Predictions of a model fitted to DFT for materials that may not exist (not first-principles results):

When cubic Ag1 Bi3 (Im-3) is calculated with ML-r2SCAN meta-GGA, the predicted bandgap is 0.00 eV.